Machine-learning estimates, not calculations

Within surrogate HSE06, Si migration by the interstitial mechanism in AlAs (space group F-43m) (zinc-blende, charge -2) is found to have a migration barrier of 1 eV.
W hopping between interstitial positions in ZnTe (charge state +6) was studied in ML-HSE06, where its migration barrier equals 1.81 eV.
Vacancy-assisted diffusion of substitutional Br on Ni sites in Ni was studied in surrogate r2SCAN, where its migration barrier equals 1.22 eV.
I hopping between interstitial positions in TiO2 (space group P4_2/mnm, tetragonal) (rutile, charge state -1) was studied in ML-r2SCAN, where its migration barrier equals 1.37 eV.